Q: What does an ML model of a dielectric-dependent hybrid with spin–orbit coupling give for SrSnₓTi₁₋ₓO₃ (x = 0.5)/AgTaO₃, pseudomorphic on Ba₀.₅Pb₀.₅TiO₃(001) (remark: this method failed a lab check)?
A: The VBO (SrSn₀.₅Ti₀.₅O₃ − AgTaO₃) is -0.9 eV.

Q: What does an ML model of a dielectric-dependent hybrid with spin–orbit coupling give for Ba₀.₅Sr₀.₅Zr₀.₂₅Sn₀.₇₅O₃/BiYO₃, pseudomorphic on SrSnO₃(001) (remark: this method failed a lab check)?
A: The VBO (Ba₀.₅Sr₀.₅Zr₀.₂₅Sn₀.₇₅O₃ − BiYO₃) is -1.7 eV.